These calculated values have been blurred a little, so none is exact

We ran approximate HSE06 on the B_C-O_i pair in 4H-SiC and found that its binding energy (positive if they attract) (B_C(0) + O_i(+1) → B_C–O_i(+1)) is 3.01 eV.
When substitutional Ga on the Ge site next to Al substituting for Ge in rutile GeO2 is calculated with approximate HSE06, the neutral complex dissociation energy is 0.39 eV.
We ran approximate HSE06 on an empty La lattice site immediately neighbouring the V_O defect in rhombohedral LaAlO3 and found that its energy gain upon v_La(-2) + v_O(+2) → v_La–v_O(0) is 1.04 eV.
We ran approximate HSE06 on Mg on In's site next to P on In's site in zinc-blende InP (F-43m) and found that its binding energy of the complex formed via Mg_In(-1) + P_In(+2) → Mg_In–P_In(+1) is 0.78 eV.
We ran approximate HSE06 on Sc on Hf's site next to a vacancy of O in HfZrO4 (Pc) (an ordered alloy) and found that its energy gain upon Sc_Hf(-1) + v_O(-2) → Sc_Hf–v_O(-3) is -0.35 eV.
We ran approximate HSE06 on interstitial hydrogen beside nitrogen substituting for oxygen in bixbyite Sc2O3 and found that its binding energy, neutral complex from neutral partners is 4.47 eV.
We ran approximate HSE06 on the nearest-neighbour configuration of one Ta atom in place of a host Hf atom and the Zr_Hf substitutional defect in monoclinic HfO2 and found that its association energy for Ta_Hf(+1) + Zr_Hf(0) → Ta_Hf–Zr_Hf(+1) is -0.02 eV.
We ran approximate HSE06 on Ge on Si's site next to interstitial K in alpha-quartz SiO2 (P3221) (remark: the host may rearrange around Ge_Si–K_i(-1); the host may rearrange around K_i(-1)) and found that its binding energy (positive if they attract) (Fermi level at the conduction band's bottom) is 2.24 eV.
We ran approximate HSE06 on the N_O-Nb_Zr pair in baddeleyite (ZrO2) (remark: N_O–Nb_Zr(+5) may not be converged) and found that its binding energy (positive if they attract) (N_O(+4) + Nb_Zr(+1) → N_O–Nb_Zr(+5)) is -0.5 eV.
We ran approximate HSE06 on one H atom in an interstitial position as a nearest neighbour of a single H interstitial in bulk 2H-WSe2 and found that its binding energy when E_F lies at the valence band's top is -0.21 eV.
When one H atom in an interstitial position and As substituting for Ga on neighbouring sites in ZB GaAs is calculated with approximate HSE06, the binding energy (positive if they attract) (between neutral defects) is 1.61 eV.
When the N-on-O substitution and one P atom in place of a host Si atom on neighbouring sites in zircon, ZrSiO4 is calculated with approximate HSE06, the E_B (neutral) is 4.34 eV.